iron platinum (001) (P4/mmm)/titanium dioxide (100) (P4_2/mnm)
functional: ML-r2SCAN+rVV10 with HSE06 band edges
remark: this method failed a lab check
Φ_Bn: 0.53 eV

nickel monoaluminide (110) (Pm-3m)/gallium oxide (0001) (R-3c)
functional: ML-r2SCAN+rVV10 with HSE06 band edges
remark: this method failed a lab check
Φ_Bn: 0.81 eV

Ti5Se4(100) (I4/m)/cadmium fluoride (110) (Fm-3m)
functional: ML-r2SCAN+rVV10 with HSE06 band edges
remark: this method failed a lab check
Φ_Bn: 0.09 eV

scandium digermanide (010) (Cmcm)/yttrium dititanate (110) (Fd-3m)
functional: ML-r2SCAN+rVV10 with HSE06 band edges
remark: this method failed a lab check
Φ_Bn: 0.46 eV

CoPt(101) (P4/mmm)/magnesium cyanamide (01-12) (R-3m)
functional: ML-r2SCAN+rVV10 with HSE06 band edges
remark: this method failed a lab check
Φ_Bn: 2.69 eV

dimolybdenum nitride (001) (I4_1/amd)/aluminum antimonide (100) (F-43m), lattice match 2
functional: ML-r2SCAN+rVV10 with HSE06 band edges
remark: this method failed a lab check
Φ_Bn: 1.09 eV

titanium disilicide (010) (Cmcm)/magnesium sulfide (100) (Fm-3m)
functional: ML-r2SCAN+rVV10 with HSE06 band edges
remark: this method failed a lab check
Φ_Bn: 0.85 eV

P63/mmc Zr(0001) on P42/n Ag4SiO4(101)
functional: ML-r2SCAN+rVV10 with HSE06 band edges
remark: this method failed a lab check
Φ_Bn: 0.34 eV

Pt3Ge(101) (I4/mcm)/gallium selenide (0001) (P6_3/mmc)
functional: ML-r2SCAN+rVV10 with HSE06 band edges
remark: this method failed a lab check
Φ_Bn: 0.74 eV

ditungsten carbide (010) (Pbcn)/scandium oxysulfide (01-11) (P-3m1)
functional: ML-r2SCAN+rVV10 with HSE06 band edges
remark: this method failed a lab check
Φ_Bn: 0.91 eV

P41212 Ti5Si4(100) on Cmc21 Zn2PN3(100)
functional: ML-r2SCAN+rVV10 with HSE06 band edges
remark: this method failed a lab check
Φ_Bn: 1.90 eV

Cu3Au(100) (Pm-3m)/SrCuAs(0001) (P6_3/mmc)
functional: ML-r2SCAN+rVV10 with HSE06 band edges
remark: this method failed a lab check
Φ_Bn: 0.80 eV

cobalt monogermanide (100) (C2/m)/alumina(01-12) (R-3c)
functional: ML-r2SCAN+rVV10 with HSE06 band edges
remark: this method failed a lab check
Φ_Bn: 4.02 eV

rhodium(111) (Fm-3m)/alumina(0001) (R-3c), lattice match 2
functional: ML-r2SCAN+rVV10 with HSE06 band edges
remark: this method failed a lab check
Φ_Bn: 5.03 eV

Cmcm V2B3(111) on Fm-3m BaF2(111)
functional: ML-r2SCAN+rVV10 with HSE06 band edges
remark: this method failed a lab check
Φ_Bn: 2.78 eV

Ti2AlC(0001) (P6_3/mmc)/SrMg2As2(0001) (P-3m1)
functional: ML-r2SCAN+rVV10 with HSE06 band edges
remark: this method failed a lab check
Φ_Bn: 0.17 eV

chromium(100) (Im-3m)/neodymium diselenide (100) (P2_1/c)
functional: ML-r2SCAN+rVV10 with HSE06 band edges
remark: this method failed a lab check; 4f levels left out
Φ_Bn: -0.16 eV

silver(111) (Fm-3m)/CaMg2Sb2(0001) (P-3m1)
functional: ML-r2SCAN+rVV10 with HSE06 band edges
remark: this method failed a lab check
Φ_Bn: 0.67 eV

copper(100) (Fm-3m)/yttrium orthosilicate (20-1) (C2/c)
functional: ML-r2SCAN+rVV10 with HSE06 band edges
remark: this method failed a lab check
Φ_Bn: 2.48 eV

Ti2AlN(0001) (P6_3/mmc)/yttrium indium oxide (10-10) (P6_3cm)
functional: ML-r2SCAN+rVV10 with HSE06 band edges
remark: this method failed a lab check
Φ_Bn: 0.18 eV

titanium disilicide (021) (Cmcm)/NiSi3P4(102) (I-42m)
functional: ML-r2SCAN+rVV10 with HSE06 band edges
remark: this method failed a lab check
Φ_Bn: 0.39 eV

niobium nitride (100) (Fm-3m)/gallium nitride (0001)B (P6_3mc), lattice match 4
functional: ML-r2SCAN+rVV10 with HSE06 band edges
remark: this method failed a lab check
Φ_Bn: 0.82 eV

tantalum nitride (10-10) (P-6m2)/Ba2OTe(001) (P4/nmm)
functional: ML-r2SCAN+rVV10 with HSE06 band edges
remark: this method failed a lab check
Φ_Bn: 2.16 eV

Ti6Ge5(010) (Ibam)/GST(0001) (P-3m1)
functional: ML-r2SCAN+rVV10 with HSE06 band edges
remark: this method failed a lab check
Φ_Bn: 0.01 eV

Cmcm HfSi2(001) on P63/mmc Sc2O2S(0001)
functional: ML-r2SCAN+rVV10 with HSE06 band edges
remark: this method failed a lab check
Φ_Bn: 0.73 eV

P-3m1 Co2AlSi2(01-11) on Fd-3m Co3O4(110)
functional: ML-r2SCAN+rVV10 with HSE06 band edges
remark: this method failed a lab check
Φ_Bn: 1.29 eV

FeNi3(100) (Pm-3m)/InPS4(100) (I-4)
functional: ML-r2SCAN+rVV10 with HSE06 band edges
remark: this method failed a lab check
Φ_Bn: 1.94 eV

niobium nitride (10-10) (P-6m2)/potassium niobate (100) (Amm2), lattice match 2
functional: ML-r2SCAN+rVV10 with HSE06 band edges
remark: this method failed a lab check
Φ_Bn: -0.04 eV

hafnium(10-10) (P6_3/mmc)/neodymium oxychloride (001) (P4/nmm)
functional: ML-r2SCAN+rVV10 with HSE06 band edges
remark: this method failed a lab check; 4f levels left out
Φ_Bn: 1.41 eV

NbRh3(111) (Pm-3m)/molybdenum disulfide (0001) (P6_3/mmc)
functional: ML-r2SCAN+rVV10 with HSE06 band edges
remark: this method failed a lab check
Φ_Bn: 0.58 eV

Fm-3m NbN(100) on R-3 CaSnF6(01-12)
functional: ML-r2SCAN+rVV10 with HSE06 band edges
remark: this method failed a lab check
Φ_Bn: 0.80 eV

cobalt distannide (110) (I4/mcm)/Ge2ON2(110) (Cmc2_1)
functional: ML-r2SCAN+rVV10 with HSE06 band edges
remark: this method failed a lab check
Φ_Bn: 1.82 eV